Predictions of a model fitted to DFT (not calculations)

When the (121) surface of YCrO3 (space group Pnma) is calculated with ML-r2SCAN meta-GGA, the surface formation energy is 1.73 J/m^2.
We ran ML-HSE06 hybrid DFT on C20H16Cl2O8 (space group P-1) and found that its predicted bandgap is 3.34 eV.
When the Ti2CCl2/ML PbI2 junction is calculated with ML-r2SCAN+rVV10 with HSE06 band edges (remark: this method failed a lab check), the n-type Schottky barrier height is 0.56 eV.
We ran ML-r2SCAN and r2SCAN+rVV10 on PrClF2 (space group Pnma) and found that its εs is 10.3.
We ran ML-r2SCAN meta-GGA on Ba2BAuCl2O4 (space group Cmcm) (remark: without LO-TO splitting) and found that its top zone-centre optical mode is 1477 cm⁻¹.
We ran ML-r2SCAN meta-GGA on Cs2Ca3V6Se3 (space group P21/m) and found that its predicted bandgap is 0.00 eV.
We ran ML-r2SCAN meta-GGA on diamond (110) contacted by MoRh3 and found that its interfacial energy is 4.17 J/m^2.
When a F vacancy in Mg(OH)F (magnesium hydroxyfluoride) (space group Pnma) is calculated with ML-HSE06 hybrid DFT (remark: further charges may be stable), the (+1/0) donor level above the valence band is 5.36 eV.
When β-Al0.5In0.5GaO3/β-Al1.5In0.5O3 on β-Al1.25In0.25Ga0.5O3(−201) is calculated with an ML model of a dielectric-dependent hybrid + SOC (remark: this method failed a lab check), the CBM of β-Al1.5In0.5O3 relative to β-Al0.5In0.5GaO3 is 0.91 eV.
We ran ML-r2SCAN meta-GGA on Y3Al3Zn8Si4 (space group R3m) and found that its plasma frequency is 3.16 eV.
We ran ML-r2SCAN with HSE06 band edges on AlGaN2 (0001) contacted by TiZn3 (remark: this method failed a lab check) and found that its n-type Schottky barrier height is 1.06 eV.
We ran ML-r2SCAN+U on Cr3(P2O7)2 (space group P21/c) and found that its predicted bandgap is 0.87 eV.
We ran ML-HSE06 hybrid DFT on SrAg2GeSb4Se6S4 (space group Pmn21) and found that its predicted bandgap is 1.56 eV.
When BaAlF5 (barium pentafluoroaluminate) (space group P21/c) is calculated with ML-r2SCAN meta-GGA, the bulk modulus K is 58 GPa.
When a (11-20) slab of Sr2SiO4 (strontium orthosilicate) (space group P-3m1) is calculated with ML-r2SCAN meta-GGA, the surface formation energy is 0.85 J/m^2.
We ran ML-r2SCAN+rVV10 on the (201) surface of SnGeTe3O3 (space group Cmmm) and found that its WF is 4.90 eV.